| crystal | space group | system | functional | remark | result |
|---|---|---|---|---|---|
| LaGa0.75Sc0.25O3/Ba0.5Sr0.5TiO3 on SrTiO3(001) | - | - | an ML model of a dielectric-dependent hybrid + SOC | this method failed a lab check | conduction band offset E$_c$(Ba$_{0.5}$Sr$_{0.5}$TiO$_3$) − E$_c$(LaGa$_{0.75}$Sc$_{0.25}$O$_3$) -2.92 eV |
| Pm$_3$CO$_2$ | C2/c | (100) face | ML-DFT-r2SCAN | - | surface formation energy 1.19 J m⁻² |
| K3NpO4(O2) | P21/c | - | ML-DFT-r2SCAN | - | incompressibility 41.2 GPa |
| rubidium nickel arsenide Rb$_2$NiAs$_2$ | Cmcm | at 300 K | ML-r2SCAN+rVV10 | - | lattice contribution to thermal conductivity in the isotopically pure limit 0.95 W/mK |
| Pr$_2$Pt$_4$GaAl intermetallic | P$\bar{3}$m1 | - | ML-DFT-r2SCAN | - | ω$_p$ 4.82 eV |
| a-Mg-Si-Ti-O-N (cation ratio Mg:Si:Ti = 49:35:16, N/(N+O) = 0.32) | - | - | ML-DFT-r2SCAN | a learned potential made the glass | energy of formation per atom -2.34 eV per atom |
| Ca$_2$OS | P4/nmm | - | ML-DFT-r2SCAN | - | m$_e$* 0.51 m0 |
| a-B$_{0.5}$Si$_{0.45}$Li$_{0.05}$O$_x$ | - | - | ML-DFT-r2SCAN | a learned potential made the glass | static relative permittivity 3.81 |
| TaPd$_2$ intermetallic | Fd$\bar{3}$m | Pd–Ta antisite pair, charge: 0 | ML-DFT-r2SCAN | - | total energy change on exchanging the positions of two nearby atoms 1.09 eV |
| Tl4USe5 | I4/m, tetragonal | - | ML-r2SCAN+rVV10 | - | incompressibility 33.4 GPa |
| tin nitride Sn$_3$N$_2$ | R$\bar{3}$c | (11$\bar{2}$3) face | ML-RPBE | - | RPBE-calculated hydrogen adsorption energy ΔE_H* -0.29 eV |
| Rh | Fm$\bar{3}$m | single copper impurity atom | ML-DFT-r2SCAN | - | E$_{sol}$ relative to the pure solute element 0.30 eV |
| zirconium technetium oxide Zr$_2$TcO$_6$ | P$\bar{3}$1m | (11$\bar{2}$1) face | ML-DFT-r2SCAN | - | VBM depth below vacuum 5.53 eV |
| amorphous Al54Hf35Ca11 oxynitride with 11% N | - | - | ML-r2SCAN with HSE06's shift | a learned potential made the glass; this method failed a lab check | estimated E$_g$ (Tauc) 4.77 eV |
| Pt$_3$Os on an a-HfO$_2$ substrate | - | - | ML-DFT-r2SCAN | a learned potential made the glass | W$_{sep}$ (unrelaxed) 1.60 J m⁻² |
| lithium gadolinium tungsten sulfide LiGdW$_2$S$_8$ | P$\bar{1}$ | - | ML-DFT-r2SCAN | - | m$_e$* 1.87 m0 |